Estimates, from a fitted model

# ML-estimated band-gap energy [eV]; ML-estimated bulk modulus K [GPa]
K2SiAg2S4: 3.1 27
Ag0.8K0.2La2TaO6: 3.6 120
BiCuOS0.77Se0.23: 1.0 90
K2GeFe4O9: 2.2 90
GaAs0.59Sb0.41: 0.79 67
Sn0.98Cd0.02Br2: 3.3 19
Fe2Te2SeO10: 2.4 57
Fe3Si3As2O12: 3.0 80
Rb2Zn3SiAs4: 1.3 38
Sc0.55Al0.45N: 3.1 190
LaTiPtO6: 2.3 140
GePSe3: 1.8 28
Cu3NbS3.57Se0.43: 2.5 45
CoSnSe3: 0.9 37
Sr3Tb4Ge3O15: 4.9 120
Sr2InTaSe6: 1.4 45
Sm1.9Nd0.1CuO4: 1.7 140
C222 BaSm2Ti3O10: 3.3 130
P21/c Fe2CuBr8: 1.7 12
Mg3O10 (P2_1/c, no. 14): 3.4 68
Hg0.8Zn0.2Se: 0.40 55
CsHSe2O6F2: 5.0 15
InSn0.92Ba0.08AsSe: 0.62 37
CsSnCl1.29Br1.71: 2.2 19